| formula | space group | case | theory | remark | result |
|---|---|---|---|---|---|
| Sr2YAlO5 | P2_1/c, no. 14 | - | ML-r2SCAN meta-GGA | - | shear modulus 56 GPa |
| La | P63/mmc | dilute Cu solute | ML-r2SCAN meta-GGA | - | heat of solution from its element 0.44 eV |
| NaCeY4Zr2Ge2Te14 | Pm, no. 6 | - | ML-r²SCAN+rVV10 | without LO-TO splitting | highest zone-center phonon frequency 219 cm⁻¹ |
| C2/m As2Te3(001) on R-3 Zn2SiO4(11-20) | - | - | ML-r²SCAN+rVV10 | this method failed a lab check | work of separation 0.49 J/m² |
| amorphous Al0.5Si0.5O1.07N0.46 on Si3Ge | - | - | ML-r²SCAN with hybrid band edges | a learned potential made the glass; this method failed a lab check | electron barrier 2.16 eV |
| BiGa0.25Al0.75O3/LaGaO3 heterostructure on LaYO3(001) | - | - | an ML model of a dielectric-dependent hybrid + spin-orbit coupling | this method failed a lab check | electron barrier from the first layer into the second 1.71 eV |
| C4H12O3Si | P2_1/c, no. 14 | Au atom occupying a Si lattice site | ML-HSE06 hybrid DFT | further charges may be stable | transition level above valence band (+1/0) 1.31 eV |
| trigonal boria-type B2O3(01−11)/Pb(001) interface | - | - | ML-r²SCAN+rVV10 | this method failed a lab check | work of separation 0.20 J/m² |
| VPdAs | P-62m, no. 189 | - | ML-r2SCAN meta-GGA | - | shear modulus 52 GPa |
| ThTe2I2 (110) | C2/m, no. 12 | from the bulk band edges | ML-r²SCAN+rVV10 | - | ionization potential 5.78 eV |
| a-Si-Ca-Al-O (cation ratio Si:Ca:Al = 52:37:11) | - | - | ML-r²SCAN with HSE06's shift | a learned potential made the glass; this method failed a lab check | estimated Tauc gap 6.44 eV |
| Mg2Cd4Hg3Se7S2 | P2_12_12_1, no. 19 | T = 300 K | ML-r²SCAN+rVV10 | - | isotopically pure lattice thermal conductivity 0.58 W/(m K) |
| NdVO4 | P1 | - | ML-HSE06 hybrid DFT | 4f levels left out | estimated band gap 4.55 eV |
| Na6Ac4Ce2ZnB2Se16 | Pc, no. 7 | - | ML-HSE06 hybrid DFT | - | estimated band gap 2.90 eV |
| indium-cobalt metallic glass (69 at.% In and 31 at.% Co) | - | - | ML-r2SCAN meta-GGA | a learned potential made the glass | density 7.85 g/cm³ |
| cubic TaC(100) on an orthorhombic RuAs2(010) substrate | - | - | ML-r²SCAN+rVV10 | this method failed a lab check | work of separation 1.33 J/m² |
| Li5Cr5Br12Cl8 | Imma, no. 74 | - | ML-r²SCAN+U | - | hole mass 3.8 m_e |
| Cs2ScV2H5SeO12 (112) | Pnma, no. 62 | - | ML-r²SCAN+rVV10 | - | ionization potential 6.09 eV |
| LaPtC3 (0001) | P6/mmm, no. 191 | - | ML-r2SCAN meta-GGA | - | surface energy 0.98 J/m² |
| LaRu3Be2 | Cmmm, no. 65 | - | ML-r2SCAN meta-GGA | - | bulk modulus 146 GPa |
| Mn3Rh5Sn2 | R-3m | (01-12) surface | ML-r2SCAN meta-GGA | - | work function 4.32 eV |
| amorphous germanium-silicon-sulfur (32 at.% Ge, 6 at.% Si and 62 at.% S) | - | - | ML-r²SCAN+D3 | a learned potential made the glass | estimated gap without tail states 2.25 eV |
| cubic HfRu(100) deposited on cubic ZnGa2O4(110), lattice match 4 | - | - | ML-r²SCAN+rVV10 with HSE06 band edges | this method failed a lab check | electron barrier 0.46 eV |
| CdZn4Te4Se | Imm2, no. 44 | As atom occupying a Te lattice site | ML-r²SCAN+rVV10 with HSE06 band edges | further charges may be stable | transition level above valence band (0/-1) 0.13 eV |
| TaRuSe4 homobilayer | - | - | ML-r²SCAN+rVV10 | this method failed a lab check | work of separation 0.360 J/m² |
| RbLiCdO2 (100) | C2/m, no. 12 | - | ML-r2SCAN meta-GGA | - | surface energy 0.43 J/m² |
| CoSi2(111) contact to monolayer Bi2Te3 | - | - | ML-r²SCAN+rVV10 | - | unrelaxed work of separation 0.63 J/m² |
| a-(Ta0.6P0.4)2O5 | - | - | ML-r2SCAN meta-GGA | a learned potential made the glass | static dielectric constant 12.2 |
| a-(Sr0.56Pb0.44)O | - | - | ML-r²SCAN with HSE06's shift | a learned potential made the glass; this method failed a lab check | estimated Tauc gap 2.62 eV |
| Mg(0001) contact to monolayer WS2 | - | - | ML-r²SCAN+rVV10 | - | unrelaxed work of separation 0.46 J/m² |
| a-Si31.4B12.8O2.8N52.9 | - | - | ML-r²SCAN+rVV10 | a learned potential made the glass | density 2.88 g/cm³ |
| BiOF (001) | P4/nmm, no. 129 | - | ML-r²SCAN+rVV10 | - | ionization potential 6.99 eV |